Surrogate-model predictions

Hf3Si2(100) on ferroelectric orthorhombic HfO2(100) by ML-estimated r2SCAN+rVV10 (remark: this method failed a lab check: work of separation) => work of separation 2.17 J/m²
Li(110)/Ni2B(101) interface by ML-estimated r2SCAN+rVV10 (remark: this method has passed no lab check, and failed one on pairs that react) => work of separation 2.72 J/m²
Pm-3m HoMg(100) on Pm-3m SrHg(110) by ML-estimated r2SCAN+rVV10 => work of separation 1.63 J/m²
Cr(110) on Ge3N4(10-10) by ML-estimated r2SCAN+rVV10 (remark: this method failed a lab check: work of separation) => work of separation 4.01 J/m²
Fdd2 Y3Ge5(001) on Fm-3m Ag(100) by ML-estimated r2SCAN+rVV10 => work of separation 2.12 J/m²
Pb(111)/W-ended WC(0001) interface by ML-estimated r2SCAN+rVV10 (remark: this method has passed no lab check, and failed one on pairs that react) => work of separation 2.6 J/m²
NbRu(101) on Ti5Si3(10-10) by ML-estimated r2SCAN+rVV10 => work of separation 4.62 J/m²
V3B4(001) on SrF2(111) by ML-estimated r2SCAN+rVV10 (remark: this method failed a lab check: work of separation) => work of separation 0.8 J/m²
P63/mmc Co(10-10) on P63/mmc Mg(0001) by ML-estimated r2SCAN+rVV10 => work of separation 2.78 J/m²
TaB2(10-11) on NaBr(110) by ML-estimated r2SCAN+rVV10 (remark: this method failed a lab check: work of separation) => work of separation 0.56 J/m²
Fm-3m Ir2P(111) on Fd-3m Ag2MoO4(111) by ML-estimated r2SCAN+rVV10 (remark: this method failed a lab check: work of separation) => work of separation 1.16 J/m²
Ru(0001)/W2C(111) interface by ML-estimated r2SCAN+rVV10 (remark: this method has passed no lab check, and failed one on pairs that react) => work of separation 4.53 J/m²
P63/mmc BaAgSb(0001) on P42/mnm SnO2(101) by ML-estimated r2SCAN+rVV10 => work of separation 1.07 J/m²
TiAl3(112) on tetragonal MoO2(101) by ML-estimated r2SCAN+rVV10 => work of separation 2.88 J/m²
ScB12(111) on ThIr5(11-21) by ML-estimated r2SCAN+rVV10 => work of separation 5.07 J/m²
Ti6Ge5(011) on TiGe2(111) by ML-estimated r2SCAN+rVV10 => work of separation 3.12 J/m²
Na(110)/HfSi(111) interface by ML-estimated r2SCAN+rVV10 (remark: this method has passed no lab check, and failed one on pairs that react) => work of separation 1.12 J/m²
PrMg(110) on CaGeN2(110) by ML-estimated r2SCAN+rVV10 (remark: this method failed a lab check: work of separation) => work of separation 2.11 J/m²
Pb(001)/WB(110) interface by ML-estimated r2SCAN+rVV10 (remark: this method has passed no lab check, and failed one on pairs that react) => work of separation 1.46 J/m²
BiPO4(10-10) on TiO2(100) (P4_2/mnm) by ML-estimated r2SCAN+rVV10 => work of separation 0.83 J/m²
TaSb2(001) on MgPd(110) by ML-estimated r2SCAN+rVV10 => work of separation 2.39 J/m²
Ni3Se2(10-11) on SrNbO3(010) by ML-estimated r2SCAN+rVV10 => work of separation 1.58 J/m²
Pbcn CaNb2O6(100) on R-3 CaPtF6(01-12) by ML-estimated r2SCAN+rVV10 => work of separation 0.76 J/m²
tetragonal YSi2(103) on RuB2(100) by ML-estimated r2SCAN+rVV10 => work of separation 2.7 J/m²
ZrNi3(0001) on Li2Te(111) by ML-estimated r2SCAN+rVV10 (remark: this method failed a lab check: work of separation) => work of separation 1.06 J/m²
I4/mcm Mo5Si3(100) on Fm-3m K2Te(110) by ML-estimated r2SCAN+rVV10 (remark: this method failed a lab check: work of separation) => work of separation 0.94 J/m²
Pm-3m Ca3PN(110) on Pm-3m CsHgF3(110) by ML-estimated r2SCAN+rVV10 => work of separation 2.18 J/m²
YH2(111) on Cu6Sn5(001) by ML-estimated r2SCAN+rVV10 => work of separation 1.72 J/m²
Ta2Si(112) on SrMg2Bi2(10-11) by ML-estimated r2SCAN+rVV10 (remark: this method failed a lab check: work of separation) => work of separation 1.76 J/m²
ZrSi(111) on Ti2AlC(0001) by ML-estimated r2SCAN+rVV10 => work of separation 3.75 J/m²
NbGa3(112) on Ba3SiO5(001) by ML-estimated r2SCAN+rVV10 (remark: this method failed a lab check: work of separation) => work of separation 1.42 J/m²
I41md NbP(001) on Pbam Pb3O4(100) by ML-estimated r2SCAN+rVV10 (remark: this method failed a lab check: work of separation) => work of separation 3.37 J/m²